Approximate values from a learned model for materials that may not exist (not simulated directly).

Calculations on Ba8Hf3Sb4O24 [R-3m] with ML-r2SCAN (remark: without LO-TO splitting) yield an ω_max(Γ) of 810 cm-1.
Calculations on K2NiAgF11 [R-3] with ML-r2SCAN (remark: without LO-TO splitting) yield an ω_max(Γ) of 666 cm-1.
Calculations on CaCe₃N₄ [Pm3̄m, no. 221] with ML-r2SCAN (remark: without LO-TO splitting) yield an ω_max(Γ) of 407 cm-1.
Calculations on RbSbB₂O₆ [Cc, no. 9] with ML-r2SCAN (remark: without LO-TO splitting) yield an ω_max(Γ) of 1440 cm-1.